Learned estimates of DFT results for materials that may not exist (not first-principles results):

* K2InCl5 (space group Pnma): ML-r2SCAN meta-GGA electronic part of the relative permittivity at the r²SCAN level 2.8
* Ag3AlMg2Sb2S8 (space group I-42m): ML-r2SCAN meta-GGA predicted E_g 1.5 eV